Estimates, from a fitted model

For each compound: ML-estimated bulk modulus B [GPa]; ML-estimated atomic volume [Å³]; ML-estimated thermal conductivity λ [W/(m K)]; ML-estimated Debye temperature Θ_D [K]
Sm2Sc2NiO7 170, 11.9, 2.49, 494
EuMg2Ir2 90, 20, 19.7, 222
GeC4N4 16, 18.2, 9.9, 263
Cs2Sb4Pt3Se10 21, 29, 0.90, 139
CoCl3 23, 21, 1.89, 228
K3BiF6 28, 19.0, 0.97, 239
SnTeI 19, 37, 0.69, 130
HfAsS 120, 18.3, 3.95, 344
NiGe0.2C1.8O6 34, 12.5, 6.3, 394
In0.62Fe0.38 90, 18.3, 7.9, 257
KSrBrF8 25, 15.8, 0.76, 229
Ir5Ti3 270, 14.6, 16.1, 344
La0.2Dy0.8MnO2 (space group Cmcm) 120, 13.4, 2.08, 382
K5AgC6SN2O2 21, 20, 1.01, 224
Sr3WN7 73, 15.3, 2.82, 324
K2BeSeO5 38, 14.7, 1.84, 345
RbFeCr2Se8 24, 25, 1.31, 190
LiMg2 28, 22, 98, 401
SrCaSi2P5 57, 21, 2.19, 380
Eu2Be2P3 65, 19.6, 3.76, 356
Ta0.6895Tl0.2955S2 38, 22, 1.78, 195
BaSi1.8Ge0.2 38, 27, 2.76, 313
Sb2CuS (space group C2/m) 54, 23, 2.16, 233
Eu2RuO2 110, 16.6, 2.49, 307
Li14.5N0.5Si4 33, 15.4, 3.14, 522
K3Na3AlF9 40, 14.5, 1.70, 380
W0.09Mo0.91B2 (space group R-3m) 300, 8.8, 58, 766
MgAs 54, 22, 2.34, 323
SrSn(SK)6 24, 30, 0.82, 226
HgCd2S5C 29, 22, 0.77, 171
La4Co 30, 32, 1.13, 150
In3Te3ClBr4 17, 33, 0.53, 133